Machine-learning estimates, not calculations

When interstitial F next to interstitial Ni in monoclinic HfO2 in P21/c is calculated with estimated HSE06 hybrid DFT, the complex binding energy for (F_{i}–Ni_{i})^•• formed from F_{i}^× + Ni_{i}^•• (energy released on pairing) is 0.81 eV.
When Mg migration by the interstitial mechanism in SiC in P63mc (4H, charge +2) is calculated with ML-HSE06 hybrid DFT, the migration barrier is 2.41 eV.
We ran ML-HSE06 hybrid DFT on a pair made of an Al-on-Hf substitution and the Zr vacancy in HZO in Pc (ordered alloy) and found that its complex binding energy for neutral defects (energy released on pairing) is 1.06 eV.
We ran estimated HSE06 hybrid DFT on a pair made of a Cl-on-As substitution and a Sn-on-In substitution in CuAu-type InGaAs2 (ordered alloy) (remark: shallow levels aren't counted) and found that its (+/2+) defect level above the top of the valence band is 0.03 eV.